Estimated by a model fitted to DFT

crystal & theory & remark & result \\
\hline
LiBr (100) with a HfB12 (100) overlayer & ML-r2SCAN+rVV10 & this method failed a lab check: work of separation & work of separation (WoS) 0.6 J/m² \\
Mo5Si3 (101) covered by Bi (0001) & ML-r2SCAN+rVV10 & this method has passed no lab check, and failed one on pairs that react & interfacial cleavage energy 1.7 J/m² \\
Ti-terminated Ti2AlN (0001) covered by La (111) & ML-r2SCAN+rVV10 & this method has passed no lab check, and failed one on pairs that react & interfacial cleavage energy 2.9 J/m² \\
Fm-3m Rb2S(111) on R3m MoS2(0001) & ML-r2SCAN+rVV10 & - & work of separation (WoS) 0.3 J/m² \\